Q: What does ML-r²SCAN+rVV10 on a learned potential's paths give for Rb migration by the interstitial mechanism in Rb2NaAlCdBr8 [P-3] (charge: 1, path: the easiest)?
A: The activation barrier for hopping is 0.30 eV.

Task: estimate the ML-r²SCAN+rVV10 result for the (100) surface of thorium(IV) nitride (Th3N4) [Pnma].
Answer: ionization energy 3.95 eV

Task: estimate the ML-r²SCAN+rVV10 result for CuZn(110) on Zr-ended CaZrO3(010) (orthorhombic perovskite structure) (remark: this method failed a lab check).
Answer: ideal work of separation 1.04 J/m2

Task: estimate the ML-r2SCAN meta-GGA result for the ReRuOsC6 (110) surface [Pmn21].
Answer: E_surf 3.09 J/m2